Estimates from a network trained on simulations for possibly hypothetical materials (not calculations):

ML-r²SCAN+rVV10 run on non-crystalline Si0.51Sn0.39Se0.1 (remark: a learned potential made the glass) finished: density = 4.58 g/cm³